Machine-learning estimates, not calculations

Q: What does surrogate r2SCAN+rVV10 give for ZrC(100) (Fm3̄m)/Ir₃Si(001) (I4/mcm)?
A: The work of separation is 3.63 J/m².